Estimates for ideal, clean interfaces

orthorhombic FeAl3Si2(001) on top of kesterite Cu2ZnGeTe4(001)
functional: surrogate r2SCAN+rVV10
remark: this method failed a lab check: work of separation
ideal work of separation: 1.87 J/m^2

Re(0001)/CaF2(111) (fluorite structure)
functional: surrogate r2SCAN+rVV10
remark: this method failed a lab check: a work of adhesion's change between two substrates
ideal work of separation: 0.55 J/m^2

Pm-3m FeRh(100) on P6/mmm VB2(10-12)
functional: surrogate r2SCAN+rVV10
ideal work of separation: 5.28 J/m^2

cubic Fe4N(100) on top of cubic ScAuSn(110)
functional: surrogate r2SCAN+rVV10
remark: this method failed a lab check: work of separation
ideal work of separation: 2.96 J/m^2

SiO2(100) (P4_12_12) on top of zinc-blende BeTe(110)
functional: surrogate r2SCAN+rVV10
ideal work of separation: 1.84 J/m^2

cubic KCl(110) on top of orthorhombic Rb2PtS2(011)
functional: surrogate r2SCAN+rVV10
ideal work of separation: 0.52 J/m^2

rhombohedral Y2C(10-14) on top of hexagonal WN(10-10)
functional: surrogate r2SCAN+rVV10
ideal work of separation: 2.47 J/m^2

tetragonal V8N(110) on top of cubic CsAu(100)
functional: surrogate r2SCAN+rVV10
remark: this method failed a lab check: work of separation
ideal work of separation: 1.76 J/m^2

cubic SrMg(110) on top of rock-salt HoS(100)
functional: surrogate r2SCAN+rVV10
ideal work of separation: 0.94 J/m^2

fcc Pt(111) on top of cubic Fe(100)
functional: surrogate r2SCAN+rVV10
ideal work of separation: 4.96 J/m^2

tetragonal WSi2(110) on top of corundum-type Mg4Nb2O9(0001)
functional: surrogate r2SCAN+rVV10
remark: this method failed a lab check: work of separation
ideal work of separation: 0.87 J/m^2

cubic ZnSe(110) on top of rhombohedral CaSnF6(01-12)
functional: surrogate r2SCAN+rVV10
ideal work of separation: 0.48 J/m^2